Estimates, from a fitted model

For each compound: ML-estimated Young modulus [GPa]; ML-estimated incompressibility [GPa]; ML-estimated volume per atom [Å³]
Mg2Pd | 75, 67, 18.5
Ti0.65Ta0.11V0.228Ce0.012N | 408, 290, 9.7
Ni0.36Fe0.64 | 142, 120, 12.0
AlGe2N | 159, 120, 16.0
HfIr0.058C0.909 | 418, 240, 12.8
Hf0.1Zr0.9Fe2 | 187, 150, 14.8
Co0.57Pd1.43 | 177, 180, 13.8
Ti2Ta3C4N (Fm-3m) | 497, 300, 10.7
Sn8Ni5 | 121, 110, 18.4
Ce0.97Gd0.03Ni3 | 119, 130, 14.7
Co2MoC4 | 337, 280, 9.0
Zr3Yb2B30 | 334, 200, 8.8
ordered K0.5Cs0.5O3N | 19.2, 17, 16.9
Ba0.75Ca0.25O1.968 | 95, 80, 15.5
Dy2Ir1.88Ru0.12O7 | 198, 200, 11.9
Ba5MnSiB2O11 | 91, 80, 15.2
AlZr4C3 | 280, 160, 15.1
SrCoGe | 68, 39, 23
CuNiMg (P63/mmc) | 117, 100, 13.7
Hf0.21Ni0.79 | 225, 190, 12.5
F | 8.9, 4.0, 15.2
CrDy2Si2 | 163, 100, 19.4
Ti0.59W0.41C | 520, 310, 10.2
ZnN | 169, 130, 11.2